Rough figures, taken from calculations and perturbed at random.

Using approximate HSE06 with spin–orbit coupling, we find that the conduction band step from Zn₀.₁₈₇₅Mg₀.₈₁₂₅S to ZnSe₀.₈₁₂₅Te₀.₁₈₇₅ for Zn0.1875Mg0.8125S/ZnSe0.8125Te0.1875 on ZnSe(001) is about -0.16 eV.
For NbAu₂(10-11) on B(11-20) (remark: this method failed a lab check: a barrier's change between two metals on one substrate), the electron injection barrier expected from approximate r2SCAN+rVV10 with HSE06 band edges is about 2.3 eV.
Our approximate hybrid DFT (HSE06) estimate of the pairing energy (isolated defects minus complex) for neutral defects for Ge on Ga's site next to Sn on Ga's site in beta-Ga2O3 (C2/m) is about -0.41 eV.
Approximate hybrid DFT (HSE06) | the P-vacancy pair (P(Ge)–Va(O)) in alpha-quartz germanium dioxide (remark: P_Ge–v_O(0) is lower with its parts further apart) | charge-state transition level (+1/0) referenced to the VBM | 4.92 eV
Density functional theory with approximate hybrid DFT (HSE06) puts the ΔEm for 3D migration for Moᵢ diffusion in 3C-silicon carbide (F-43m, #216, +1 charge state, unpaired electrons: 1) at 1.7 eV.
